F6 Se1 Sr1 (space group Fm$\bar{3}$m) | ML-HSE06 | electronic dielectric constant: 2.06
Fr4 Hg3 Se9 Sn2 (space group P1) | ML-r²SCAN | electronic dielectric constant: 5.24